Values estimated by a neural network

ML-r²SCAN+rVV10 run on Cr9H15F3O3 in Fmm2 finished: m_h* = 5 m_e
ML-r²SCAN+rVV10 run on RbIn2Li3Se5 in Cmcm (remark: without LO-TO splitting) finished: highest optical phonon frequency at Γ = 406 cm^-1
ML-r²SCAN run on interface between ZrIr2 and Si (110) finished: interfacial energy per unit area (γ_int) = -0.1 J/m^2
ML-r²SCAN with HSE06 band edges run on Pd2ZnSiSe2S2 in C2, Si-site P (PSi), in the growth regime where the defect forms most readily (remark: further charges may be stable) finished: defect formation energy E^f for a mid-gap Fermi level = 1.1 eV
ML-r²SCAN with hybrid band edges run on amorphous La0.7Hf0.3O1.65 on Si (remark: a learned potential made the glass; this method failed a lab check) finished: conduction band offset (La0.7Hf0.3O1.65 minus Si) = 1.8 eV
ML-r²SCAN+rVV10 with HSE06 band edges run on V (110) bonded to zabuyelite-structured Li2CO3 (001) finished: electron barrier height = 2.6 eV
ML-r²SCAN+rVV10 run on Ni (111) bonded to CrB-structured VB (111) (remark: this method failed a lab check) finished: interfacial work of separation = 4.9 J/m^2
ML-r²SCAN+rVV10 run on Sn (101)/1L-MoSSe (S side down) junction finished: ideal work of separation (unrelaxed) = 0.4 J/m^2
ML-r²SCAN run on RaSiO3 in P-1, (100) surface finished: E_surf = 0.5 J/m^2
ML-r²SCAN+rVV10 run on C18H18Au2F4N2Cr in P-1 finished: electron effective mass = 6 m_e
ML-HSE06 + SOC run on Al0.875Ga0.125As0.625P0.375/SiGe (Ge content 12.5%) heterojunction grown on GaAs(001) (remark: this method failed a lab check) finished: conduction band step from Al0.875Ga0.125As0.625P0.375 to Si0.875Ge0.125 = -0.4 eV
ML-RPBE run on LiMn31Si8B12(0 0 1) surface in Pm finished: H adsorption energy (RPBE) = -0.6 eV